* InSc$_{5}$Ga$_{6}$ (Immm): ML-r2SCAN lowest plasmon excitation energy 14.1 eV